compound	symmetry	system	method	remark	result
ordered Lu₂Mg₀.₅Zn₀.₅O₄	Fm3̄	-	ML-TASK	-	estimated band gap 4.7 eV
Ti₅AgMg₃	P6₃/mcm	-	ML-r2SCAN meta-GGA	-	estimated band gap 0.0 eV
SrCoCuGe₂	I4̄m2	-	ML-DFT (PBEsol)	-	bulk modulus 83 GPa
K2LiFeO3	Cmme	-	ML-r2SCAN meta-GGA	-	static dielectric constant 10
MoN	P6₃/mmc	-	ML-DFT (PBEsol)	-	phonon-limited resistivity at 300 K 15 μΩ cm
Be₃In₂O₄	C222₁	-	ML-r2SCAN meta-GGA	-	plasma frequency 3.2 eV
Ba3MgTa2O9	P-3m1	(0001) surface, from the bulk band edges	ML-r2SCAN meta-GGA	-	ionization energy 4.0 eV
C₉H₁₆O₅Si₂	C2/c	-	ML-HSE06 hybrid DFT	-	estimated band gap 6.3 eV
YAu₂Si₃	Cmcm	-	ML-r2SCAN meta-GGA	-	estimated band gap 0.0 eV
Ga4GeAs2Te	I-42m	temperature: 300	ML-r2SCAN+rVV10	-	mean lattice thermal conductivity with one isotope of each element at 300 K by the Boltzmann equation in r2SCAN 18 W/(m K)
Ta₄₄Ti₁₈B₃₈ metallic glass (at.%)	-	-	ML-r2SCAN meta-GGA	a learned potential made the glass	density 11.5 g/cm³
P2/c YTaO4(001) on C2/c Ta2O5(100)	-	-	ML-r2SCAN+rVV10	this method failed a lab check	work of separation 2.6 J/m²
KSc₁₈Te₂₁	P6̄2m	-	ML-r2SCAN+rVV10	-	estimated band gap 0.0 eV
TiMn2C2	P-3m1	-	ML-r2SCAN meta-GGA	-	estimated band gap 0.0 eV
LiY₉Al₁₉Ni₆	Im3̄m	-	ML-r2SCAN meta-GGA	-	shear modulus 67 GPa
Y₄Ga₃	I4̄3d	-	ML-r2SCAN meta-GGA	-	formation energy -0.6 eV/atom
Sr(111) on ZnF2(110) (rutile structure)	-	-	ML-r2SCAN+rVV10 with HSE06 band edges	-	electron barrier 0.4 eV
KCdCl3	Pnma	Cd vacancy	ML-r2SCAN+rVV10 with HSE06 band edges	further charges may be stable	transition level above valence band (+1/0) 0.9 eV
Sr₃Ni₂O₅	Ima2	-	ML-r2SCAN+U	-	estimated band gap 1.0 eV
largely disordered Sc3Ni on amorphous ZrO2	-	-	ML-r2SCAN meta-GGA	a learned potential made the glass; this method failed a lab check	effective work function 3.5 eV
SiRh₃Cu₂	R3̄	-	ML-r2SCAN meta-GGA	-	estimated band gap 0.0 eV
a-(La₂O₃)₀.₆₉₅(MgO)₀.₃₀₅	-	-	ML-r2SCAN meta-GGA	a learned potential made the glass	static dielectric constant 25
a-(Ta₂O₅)₀.₈₂(Y₂O₃)₀.₁₈	-	-	ML-r2SCAN meta-GGA	a learned potential made the glass	static dielectric constant 19
Ge2OF2	C2/m	(100) surface, from the bulk band edges	ML-r2SCAN+rVV10	-	ionization energy 5.8 eV